Surrogate-model predictions for real and hypothetical materials (not calculations).

| Formula | Symmetry | System | Theory | Result |
|---|---|---|---|---|
| orthorhombic Th₃V₄InB₄₀(110) slab | #67 | - | ML-r2SCAN meta-GGA | E_vac − EF 4.42 eV |
| D03 PrMg₃ | - | - | ML-r2SCAN meta-GGA | electron-phonon resistivity at 300 K 17.5 uOhm cm |
| O in the Mo matrix (T = 400 K) | - | - | ML-r2SCAN meta-GGA | Gibbs energy of GB segregation -2.66 eV |
| V2NbRu | P63/mmc | - | ML-r2SCAN meta-GGA | ħω_p 4.67 eV |
| orthorhombic Sc₆Rh₂Al(101) slab | #71 | - | ML-r2SCAN meta-GGA | E_vac − EF 3.84 eV |
| orthorhombic La₂Si₄Pt₂O₁₃ | #38 | at 300 K | ML-r2SCAN meta-GGA | κL (isotopically pure) 3.8 W m⁻¹ K⁻¹ |
| P6₃/mmc SrIn₂P₂ (0001)/F4̄3m TiPtSn (110) heterojunction | - | - | ML-r²SCAN+rVV10 with HSE06 band edges | valence band lineup (SrIn₂P₂ measured from TiPtSn) 0.20 eV |
| Ca2Hf3O8 | P63mc | (11-21) surface | ML-RPBE | Cl adsorption energy (RPBE) -0.11 eV |